Rough figures, taken from calculations and perturbed at random

hafnium dioxide (HfO$_{2}$) (Pca2$_{1}$), (Al$_\text{Hf}$–Si$_\text{Hf}$) defect complex by approximate HSE06 (remark: the host may rearrange around Al_Hf–Si_Hf(+1)) → binding energy of the complex (Al$_\text{Hf}^{×}$ + Si$_\text{Hf}^{•}$ → (Al$_\text{Hf}$-Si$_\text{Hf}$)$^{•}$, positive means attraction) 0.57 eV